Estimated by a model fitted to DFT

{"compound": "P42/mnm V8N(100) on Pm-3m Ti3AlN(100)", "method": "estimated r2SCAN+rVV10", "work of separation [J/m²]": 4.2}
{"compound": "rhombohedral RbDyS2(11-20)/rhombohedral NaHoS2(0001) stack", "method": "estimated r2SCAN+rVV10", "work of separation [J/m²]": 0.6}
{"compound": "fluorite-type PtIn2(111)/β′-TaRu(111) stack", "method": "estimated r2SCAN+rVV10", "work of separation [J/m²]": 3.8}
{"compound": "cubic SrO(100)/monoclinic AlNbO4(20-1) stack", "method": "estimated r2SCAN+rVV10", "work of separation [J/m²]": 1.2}
{"compound": "I4/mcm Ir3Si(110) on Cmcm BaZnOS(001)", "method": "estimated r2SCAN+rVV10", "remark": "this method failed a lab check: work of separation", "work of separation [J/m²]": 1.7}
{"compound": "NaCl-type ThGe(100)/trigonal CdAs2O6(10-10) stack", "method": "estimated r2SCAN+rVV10", "remark": "this method failed a lab check: work of separation", "work of separation [J/m²]": 3.5}
{"compound": "orthorhombic CrB(021)/cubic ZrRu(110) stack", "method": "estimated r2SCAN+rVV10", "work of separation [J/m²]": 5.7}
{"compound": "cubic ScPd3(110)/cubic ScAuSn(110) stack", "method": "estimated r2SCAN+rVV10", "remark": "this method failed a lab check: work of separation", "work of separation [J/m²]": 3.1}
{"compound": "cubic Cu3Au(111)/tetragonal CuAu(110) stack", "method": "estimated r2SCAN+rVV10", "work of separation [J/m²]": 2.9}
{"compound": "fcc Al(100)/γ-Bi2MoO6(100) stack", "method": "estimated r2SCAN+rVV10", "remark": "this method failed a lab check: work of separation", "work of separation [J/m²]": 1}
{"compound": "CrB-type TaB(010)/fcc Al(110) stack", "method": "estimated r2SCAN+rVV10", "work of separation [J/m²]": 4}
{"compound": "orthorhombic Ni2Ge(101)/β-BaCu4S3(011) stack", "method": "estimated r2SCAN+rVV10", "remark": "this method failed a lab check: work of separation", "work of separation [J/m²]": 1.7}